Neural-network predictions for known or invented materials

We ran ML-r2SCAN with HSE06 band edges on Sc at the Pt position in ZnPtF6 in R-3 (in the growth limit that most favours this defect) (remark: further charges may be stable) and found that its formation energy (EF = Eg/2) is 0.41 eV.
We ran ML-r2SCAN with HSE06 band edges on a Ca interstitial in Ca2SbF in Fd-3m (in the growth limit that most favours this defect) (remark: further charges may be stable) and found that its formation energy (EF = Eg/2) is 2.15 eV.
When Fe at the Mg position in MgZn7O8 in Cm (in the growth limit that most favours this defect) is calculated with ML-r2SCAN with HSE06 band edges (remark: further charges may be stable), the formation energy (EF = Eg/2) is -0.65 eV.
When a Nb antisite on the Y site in Y4Nb2O11 in P-1 (in the growth limit that most favours this defect) is calculated with ML-r2SCAN with HSE06 band edges (remark: further charges may be stable), the formation energy (EF = Eg/2) is -1.75 eV.
When O vacancy in Hf15ReO32 in P1 is calculated with an ML model of the study of a defect (r2SCAN, against HSE06's band edges) (remark: further charges may be stable), the mid-gap defect formation energy in the most favourable chemical-potential limit is 2.15 eV.
We ran ML-r2SCAN with HSE06 band edges on F at the O position in BaSr2O3 in P-3m1 (in the growth limit that most favours this defect) (remark: further charges may be stable) and found that its formation energy (EF = Eg/2) is -1.21 eV.
When Cl on O's site in Sr3GeO5 in P4/ncc (in the growth that favours it most) is calculated with ML-r2SCAN with HSE06 band edges (remark: further charges may be stable), the formation energy (EF = Eg/2) is 0.68 eV.
We ran ML-r2SCAN+rVV10 with HSE06 band edges on C on S's site in ScB3S6 in P2/m (in the growth that favours it most) (remark: further charges may be stable) and found that its formation energy (EF = Eg/2) is 3.23 eV.
We ran ML-r2SCAN with HSE06 band edges on an Al vacancy defect in KAlTe2 in I-42d (in the growth limit that most favours this defect) (remark: further charges may be stable) and found that its formation energy (EF = Eg/2) is 1.05 eV.
We ran ML-r2SCAN+rVV10 with HSE06 band edges on Li at the Ca position in Ca5Bi3F in I4/mcm (in the growth limit that most favours this defect) (remark: further charges may be stable) and found that its formation energy (EF = Eg/2) is 0.12 eV.
We ran ML-r2SCAN with HSE06 band edges on Fe at the Bi position in eulytine-type Bi4Ge3O12 (in the growth limit that most favours this defect) (remark: further charges may be stable) and found that its formation energy (EF = Eg/2) is 1.42 eV.
We ran an ML model of the study of a defect (r2SCAN+rVV10, against HSE06's band edges) on Fe at the Cu position in Cu2InAlTe4 in I-4 (remark: further charges may be stable) and found that its mid-gap defect formation energy in the most favourable chemical-potential limit is 0.74 eV.